Formula, Symmetry, System, Functional, Remark, Result
P63/mmc Nd(0001) on P42/mnm GeO2(100), -, -, ML-r2SCAN+rVV10 with HSE06 band edges, this method failed a lab check; 4f levels left out, electron barrier -0.3 eV
CaTeRhO4, "C2/c, No. 15", -, ML-r2SCAN+U, -, shear modulus 30 GPa
Ca4Fe2BAu3O12, P21, -, "ML-HSE06, on the structure from r2SCAN+U", -, electronic permittivity 4.8
BaTaO2N, Pmc21, -, ML-r²SCAN, -, electronic permittivity 6.1
CaCo, P-3, -, ML-r²SCAN, -, plasma energy in r2SCAN 2.4 eV
CsAg2VO4, "I-42m, No. 121", -, ML-r²SCAN, -, estimated band gap 1.9 eV
TlBa7Ir12O38, "R3, No. 146", "neutral O vacancy defect (Vac(O)), O-rich", ML-r²SCAN, -, formation energy 0.2 eV
SnMg2(PO4)2, P-1, -, ML-r²SCAN, -, estimated band gap 4.2 eV
C17H17ClIN3O, "Cc, No. 9", -, ML-r2SCAN+rVV10, -, mean electron effective mass 8 m_e
BeGa on amorphous HfO2, -, -, ML-r²SCAN, a learned potential made the glass; this method failed a lab check, effective work function 3.6 eV
"In0.4375Ga0.5625As/InP, strained to GaAs (001)", -, -, ML-HSE06 with spin–orbit coupling, this method failed a lab check, hole barrier from the first layer into the second 0.5 eV
LaThAs2, "P4/mmm, No. 123", -, ML-r2SCAN+rVV10, -, estimated band gap 0.0 eV